{"compound": "MgLuCsSe3", "space_group": "Cmcm", "method": "ML-r2SCAN+rVV10 shifted to the HSE06 gap", "index of refraction for c-polarized light (589 nm)": 2.32}
{"compound": "Cs2Cd2O3", "space_group": "P21/c", "method": "ML-r2SCAN shifted to the HSE06 gap", "index of refraction for c-polarized light (589 nm)": 2.12}
{"compound": "InAsSe3", "space_group": "P61", "method": "ML-r2SCAN+rVV10 shifted to the HSE06 gap", "index of refraction for c-polarized light (589 nm)": 3.50}
{"compound": "Ca2OS", "space_group": "Cmc21", "method": "ML-r2SCAN shifted to the HSE06 gap", "index of refraction for c-polarized light (589 nm)": 2.03}